Estimates for ideal, clean interfaces

Crystal	Theory	Remark	Result
L12 VRh3 (100)/cubic LaNi2 (100) interface	estimated r2SCAN+rVV10	-	separation work 4.2 J m⁻²
Re (0001)–Ti-terminated orthorhombic perovskite-structured CaTiO3 (010) interface	estimated r2SCAN+rVV10	this method failed a lab check: a work of adhesion's change between two substrates	ideal work of separation (W_sep) 1.7 J m⁻²